Estimates for ideal, clean interfaces

ML-predicted r2SCAN+rVV10 predicts that a WC(101̄1)/PbCl₂(001) stack (remark: this method failed a lab check: work of separation) has a work of separation W_sep of 1.1 J/m^2.
ML-predicted r2SCAN+rVV10 gives a TiN(100)/Cu₂CdSiS₄(010) stack (remark: this method failed a lab check: work of separation) a work of separation W_sep of 0.7 J/m^2.
ML-predicted r2SCAN+rVV10 gives the Al(111)–KTaO₃(110) interface (remark: this method failed a lab check: a work of adhesion's change between two substrates) a work of separation W_sep of 1.1 J/m^2.
ML-predicted r2SCAN+rVV10 predicts that Pm-3m HoRh(100) on Fm-3m MgS(100) (remark: this method failed a lab check: work of separation) has a work of separation W_sep of 1.5 J/m^2.
ML-predicted r2SCAN+rVV10 gives a NdMg₂(110)/Pt₂Ge₃(100) stack a work of separation W_sep of 3 J/m^2.
ML-predicted r2SCAN+rVV10 gives Cu(111) on Zr-ended CaZrO3(010) (orthorhombic perovskite structure) (remark: this method failed a lab check: a work of adhesion's change between two substrates) a work of separation W_sep of 1.3 J/m^2.
ML-predicted r2SCAN+rVV10 gives I4/m Zr5Te4(110) on P63/mmc C(0001) a work of separation W_sep of 0.4 J/m^2.
ML-predicted r2SCAN+rVV10 gives an Al₂TiO₅(010)/P₂O₅(100) stack a work of separation W_sep of 0.2 J/m^2.
ML-predicted r2SCAN+rVV10 gives the Ca(111)–Sr₂TiO₄(001) interface (remark: this method failed a lab check: a work of adhesion's change between two substrates) a work of separation W_sep of 0.9 J/m^2.
ML-predicted r2SCAN+rVV10 predicts that Pnma MoGe2(100) on P-3m1 Co2AlSi2(0001) has a work of separation W_sep of 2.8 J/m^2.
ML-predicted r2SCAN+rVV10 predicts that a Cr(110)/Fe(110) stack has a work of separation W_sep of 5.8 J/m^2.
ML-predicted r2SCAN+rVV10 predicts that a Bi(0001)/Ni₂B(101) stack has a work of separation W_sep of 1.5 J/m^2.